Approximate values from a learned model for known or invented materials (not first-principles results):

According to ML-r²SCAN+rVV10, Cu2GeO4 (space group Fddd, no. 70) has a F_vib(50 K) of 68.3 meV atom⁻¹.
At the ML-r²SCAN+rVV10 level, K3Sc3UTe8 (space group R-3m, no. 166) shows a F_vib(50 K) of 20.1 meV atom⁻¹.
At the ML-r²SCAN+rVV10 level, SiAsSe (space group Pnna, no. 52) shows a F_vib(50 K) of 40.5 meV atom⁻¹.
At the ML-DFT-r2SCAN level, Cu3Nb2O8 (space group P-1) shows a F_vib(50 K) of 66.2 meV atom⁻¹.
According to ML-r²SCAN+rVV10, BiAsTeSe2 (space group R3m, no. 160) has a F_vib(50 K) of 17.9 meV atom⁻¹.
At the ML-r²SCAN+U level, NaZnPO4 (space group P21/c, no. 14) shows a F_vib(50 K) of 81.0 meV atom⁻¹.
According to ML-DFT-r2SCAN, BaIn2SiS6 (space group P1) has a F_vib(50 K) of 38.6 meV atom⁻¹.
At the ML-DFT-r2SCAN level, NaTmSe2 (space group R-3m) shows a F_vib(50 K) of 23.6 meV atom⁻¹.
At the ML-DFT-r2SCAN level, Ba5Te2Se10 (space group C2221, no. 20) shows a F_vib(50 K) of 17.6 meV atom⁻¹.
At the ML-DFT-r2SCAN level, AlGeN2 (space group Pna21, no. 33) shows a F_vib(50 K) of 86.0 meV atom⁻¹.
According to ML-DFT-r2SCAN, MnRh2GaF8 (space group P2/m) has a F_vib(50 K) of 50.6 meV atom⁻¹.
At the ML-r²SCAN+U level, RbNaMnO2 (space group C2/m, no. 12) shows a F_vib(50 K) of 42.9 meV atom⁻¹.